Estimates for ideal, clean interfaces

Compound, Method, Remark, Work of separation [J/m²]
Fm-3m neodymium monotelluride (100) grown on Fd-3m carbon (110), estimated r²SCAN+rVV10, this method failed a lab check: work of separation, 2.31
Fd-3m zinc gallate (100) grown on I-42m Cu2HgSiTe4 (001), estimated r²SCAN+rVV10, -, 0.98